| crystal | symmetry | functional | plasma energy [eV] |
|---|---|---|---|
| orthorhombic Pt3Sc2Ge | #63 | ML-DFT (r2SCAN) | 3.80 |
| cubic RhIrZn2 | #225 | ML-DFT (r2SCAN) | 7.37 |
| tetragonal CuMn2Rh5 | #139 | ML-DFT (r2SCAN) | 4.39 |
| orthorhombic La4Zr8Ti4Cr2Sn9C9 | #47 | ML-DFT (r2SCAN) | 2.33 |
| Sr3Ir4Si4 | I-43m | ML-DFT (r2SCAN) | 2.24 |
| BaRhAl2 | Cmcm | ML-DFT (r2SCAN) | 3.88 |
| tetragonal ScRh4Sn3 | #139 | ML-DFT (r2SCAN) | 4.04 |
| CsCo2N2 | I4/mmm | ML-DFT (r2SCAN) | 2.50 |
| orthorhombic Mg3Zr6Mn2Zn3Ir4 | #51 | ML-DFT (r2SCAN) | 2.11 |
| tetragonal Ti4IrZn3 | #123 | ML-DFT (r2SCAN) | 2.61 |
| Co3PdPt12 | P4/mmm | ML-DFT (r2SCAN) | 5.42 |
| orthorhombic YPt | #63 | ML-DFT (r2SCAN) | 4.96 |